These calculated values have been blurred a little, so none is exact

At the approximate DFT-HSE06 level, a nearest-neighbor V_Se–V_Se pair in zinc blende ZnSe shows a (4+/2+) thermodynamic transition level below the conduction band edge of 1.88 eV.

At the approximate DFT-r2SCAN level, Ni diffusing interstitially in HfO2 (#14) (monoclinic, charge state 0) shows a 2D migration barrier in the (1 0 0) plane of 1.32 eV.

At the approximate DFT-r2SCAN level, Al migration by the vacancy mechanism in TiO2 (I41/amd) (anatase, on Ti's site, paired with a vacancy of Ti, charge -5) (remark: The guest and the vacancy have formal charges of one sign, so they may repel, and be kept together only by the definition) shows a 2D migration barrier in the (1 0 -1) plane of 2.11 eV.

At the approximate DFT-HSE06 level, Al on Ga's site next to interstitial Li in wurtzite GaN (P63mc) shows a binding energy E_b for (Al_Ga–Li_i)^{+} from Al_Ga^{0} + Li_i^{+} (positive means attraction) of -0.16 eV.

According to approximate DFT-HSE06, Ge-vacancy-assisted migration of Ge-site Bi in Ge (#227) (diamond-cubic, charge state -2, unpaired electrons: 1) (remark: At the lowest form or the saddle a carrier is only weakly bound, and spreads over much of the supercell; The program warned of excitonic_instability at the lowest form or on the highest hop, so an electronic state may not be the lowest) has a 3D migration barrier of 1.59 eV.

At the approximate DFT-HSE06 level, a nearest-neighbor C_O–Ga_Si pair in alpha-quartz SiO2 (#154) (remark: C_O–Ga_Si(+1) has rearranged away from the named sites; C_O–Ga_Si can rearrange into a lower defect) shows a binding energy E_b for (C_O–Ga_Si)^{+} from C_O^{2+} + Ga_Si^{-} (positive means attraction) of 4.68 eV.

According to approximate DFT-HSE06, a nearest-neighbor S_N–S_N pair in BN (#216) has a binding energy E_b for (S_N–S_N)^{0} from S_N^{+} + S_N^{+} + 2 e⁻ (positive means attraction) of 0.71 eV.

At the approximate DFT-HSE06 level, N migration by the interstitial mechanism in Cu2O (Pn-3m) (cuprite, charge -1) (remark: At the lowest form the closed shell isn't the lowest electronic state; In HSE06 the form with 2 unpaired electrons is 0.26 eV lower, and its own barrier is 1.32 eV) shows a 3D migration barrier of 1.38 eV.

At the approximate DFT-HSE06 level, a nearest-neighbor Cl_O–V_Zr pair in m-ZrO2 (remark: Cl_O–v_Zr(+1) can rearrange into a lower defect; the host may rearrange around Cl_O–v_Zr(+1); Cl_O–v_Zr can rearrange into a lower defect) shows a (+/-) thermodynamic transition level above the valence band edge of 1.89 eV.

According to approximate DFT-HSE06, Ga-vacancy-assisted migration of Ga-site Ti in GaAs (#216) (zinc-blende, charge state -2) has a 3D migration barrier of 1.88 eV.

At the approximate DFT-HSE06 level, a nearest-neighbor Ca_Ga–Li_Ga pair in monoclinic Ga2O3 shows a binding energy E_b for (Ca_Ga–Li_Ga)^{2-} from Ca_Ga^{-} + Li_Ga^{-} (positive means attraction) of -0.11 eV.

At the approximate DFT-HSE06 level, a nearest-neighbor V_Zr–H_i pair in ordered Hf0.5Zr0.5O2 (#7) (long-range-ordered alloy) (remark: v_Zr can rearrange into a lower defect) shows a binding energy E_b for (V_Zr–H_i)^{3-} from V_Zr^{4-} + H_i^{+} (positive means attraction) of 2.2 eV.

According to approximate DFT-r2SCAN, Co diffusing interstitially in Si (#227) (diamond-cubic, charge state +1, unpaired electrons: 2) has a 3D migration barrier of 0.36 eV.

At the approximate DFT-HSE06 level, a nearest-neighbor F_O–O_i pair in hexagonal La2O3 (#164) (remark: F_O–O_i(-1) has rearranged away from the named sites) shows a binding energy E_b for (F_O–O_i)^{-} from F_O^{+} + O_i^{2-} (positive means attraction) of 1.09 eV.

At the approximate DFT-HSE06 level, a nearest-neighbor N_O–V_O pair in bixbyite In2O3 (#206) shows a binding energy E_b for Fermi level at the conduction band minimum (positive means attraction) of 0.94 eV.

At the approximate DFT-HSE06 level, a nearest-neighbor Ca_Al–Zn_Al pair in 2H-AlN shows a (-/2-) thermodynamic transition level above the valence band edge of 1.87 eV.

At the approximate DFT-HSE06 level, a nearest-neighbor C_As–V_As pair in zinc blende AlAs (#216) shows a binding energy E_b for (C_As–V_As)^{2+} from C_As^{-} + V_As^{3+} (positive means attraction) of 0.98 eV.

According to approximate DFT-HSE06, B on Si's site next to interstitial H in Si2N2O (Cmc21) has a binding energy E_b for Fermi level in the middle of the gap (positive means attraction) of 1.51 eV.

At the approximate DFT-HSE06 level, a nearest-neighbor Sc_Si–H_i pair in 4H-SiC (#186) shows a binding energy E_b for (Sc_Si–H_i)^{2-} from Sc_Si^{-} + H_i^{-} (positive means attraction) of 0.1 eV.

According to approximate DFT-HSE06, a nearest-neighbor Al_Si–Si_Hf pair in zircon-type HfSiO4 (remark: Al_Si–Si_Hf can rearrange into a lower defect) has a binding energy E_b for (Al_Si–Si_Hf)^{2-} from Al_Si^{-} + Si_Hf^{-} (positive means attraction) of -0.24 eV.

According to approximate DFT-HSE06, a nearest-neighbor O_S–V_S pair in 2H-WS2 has a binding energy E_b for Fermi level at the valence band maximum (positive means attraction) of 0.16 eV.

According to approximate DFT-r2SCAN, Fe diffusing interstitially in C (#227) (diamond-cubic, charge state 0, unpaired electrons: 2) has a 3D migration barrier of 1 eV.

According to approximate DFT-HSE06, a nearest-neighbor Y_Ge–V_O pair in α-quartz GeO2 (#152) (remark: the host may rearrange around Y_Ge–v_O(-1); Y_Ge can rearrange into a lower defect) has a binding energy E_b for (Y_Ge–V_O)^{-} from Y_Ge^{-} + V_O^{0} (positive means attraction) of 0.17 eV.

According to approximate DFT-r2SCAN, N migration by the interstitial mechanism in YF3 (Pnma) (orthorhombic, charge -3) (remark: r2SCAN's barrier changed by +0.31 eV from the smaller supercell to the larger, so it may not be converged in the cell's size) has a [0 0 1] migration barrier of 2.09 eV.